Predictions of a model fitted to DFT (not calculations):

We ran ML-HSE on K2ZnFe4O14·2H2O [P-1] and found that its estimated electronic band gap is 2.74 eV. When MnAl7F24 [P-1] is calculated with ML-HSE, the estimated electronic band gap is 3.59 eV. When tetragonal Zr₃Si(100) deposited on chalcopyrite CuBS₂(110) is calculated with ML-r²SCAN+rVV10 (remark: this method failed a lab check), the work of separation (WoS) is 2.47 J/m^2. We ran ML-r²SCAN with hybrid band edges on the a-Dy₂O₃/Si insulator-semiconductor interface (remark: a learned potential made the glass; this method failed a lab check; 4f levels left out) and found that its CBO (insulator relative to the semiconductor) is 1.46 eV. When Na10CrInO12 [P1] is calculated with ML-r²SCAN and HSE06, the optical permittivity ε_opt is 3.09. We ran ML-r²SCANh on CsCd₂AlTe₄ [#121] (remark: without LO-TO splitting) and found that its ω_max(Γ) is 318 cm⁻¹. We ran ML-RPBE on the PdCu₄₇Mg₆(0001) surface [#174] and found that its DFT-RPBE adsorption energy E_ads of N is 0.95 eV. We ran ML-r²SCAN+rVV10 on glassy Si–Al–B–Mg–O–N (22.5 at.% Si, 8.1 at.% Al, 4.1 at.% B, 2.2 at.% Mg, 58 at.% O and 5 at.% N) (remark: a learned potential made the glass) and found that its Young's modulus E is 82 GPa. When glassy Si–La–O–N (39 at.% Si, 3.4 at.% La, 6.9 at.% O and 50.7 at.% N) is calculated with ML-r²SCAN (remark: a learned potential made the glass), the static relative permittivity εr is 9.9. When In0.25Ga0.75As0.75Sb0.25/Al0.125Ga0.875Sb on InP(001) is calculated with ML-HSE06 with spin–orbit coupling (remark: this method failed a lab check), the CBO (second layer relative to the first layer) is 0.71 eV. When glassy Nb₁₈.₈Y₁₃.₆O₆₇.₅ is calculated with ML-r²SCAN+rVV10 (remark: a learned potential made the glass), the mass density ρm is 4.97 g/cm^3. When the (101) surface of BiSe2Br4 [P-1] is calculated with ML-r²SCAN+rVV10, the ionization potential (IP) is 6.78 eV. When Sr₂AlGa₁₀ [#139] is calculated with ML-r²SCAN, the estimated electronic band gap is 0.00 eV. When TaMo deposited on a-ZrO₂ is calculated with ML-r²SCAN (remark: a learned potential made the glass), the unrelaxed W_sep is 3.28 J/m^2. When a vacant Ge site (VGe) in Na₂Cd₃GeTe₃Se₃ [#1] (under the most favorable growth conditions for the defect) is calculated with ML-r²SCAN with HSE06 band edges (remark: further charges may be stable), the formation energy for EF in the middle of the band gap is 1.93 eV. When Ca₁₅AgGe₁₆N₃₂ [#41] is calculated with ML-r²SCAN, the K0 is 131 GPa.